# ML estimates for real and hypothetical materials (not first-principles results)

Calculations on CsMgCa3P3 (space group Pmm2) with ML-DFT (r2SCAN) yield a hole effective mass of 1.53 m₀.